Neural-network predictions for materials that may not exist (not calculations).

Na2B4O7 in I41cd; ML-DFT (r2SCAN); phonon contribution to the Helmholtz free energy (T = 298 K): 95 meV/atom
Ta3AlPd4W in P213; ML-DFT (r2SCAN); phonon contribution to the Helmholtz free energy (T = 298 K): -26 meV/atom
GdNbO4 in C2/m; ML-r²SCAN+U; phonon contribution to the Helmholtz free energy (T = 298 K): 33 meV/atom
Nb2Ta3 in P4132; ML-DFT (r2SCAN); phonon contribution to the Helmholtz free energy (T = 298 K): -34 meV/atom
InGaWF6 in P312; ML-r²SCAN+U; phonon contribution to the Helmholtz free energy (T = 298 K): -13 meV/atom
TaTe3 in P21/m; ML-r²SCAN+rVV10; phonon contribution to the Helmholtz free energy (T = 298 K): -48 meV/atom
Zr2(PO4)2(SO4) in Cc; ML-DFT (r2SCAN); phonon contribution to the Helmholtz free energy (T = 298 K): 67 meV/atom
CaClF in P-1; ML-r²SCAN+rVV10; phonon contribution to the Helmholtz free energy (T = 298 K): -3 meV/atom